Surrogate-model predictions

{"formula": "monoclinic HfO2", "sg": "No. 14", "case": "defect pair of Cr in an interstitial position and N in an interstitial position", "xc": "ML-estimated hybrid DFT (HSE06)", "association energy (positive = bound) for (Cr_i-N_i)^{•••••} formed from Cr_i^{•••} + N_i^{••} [eV]": -0.96}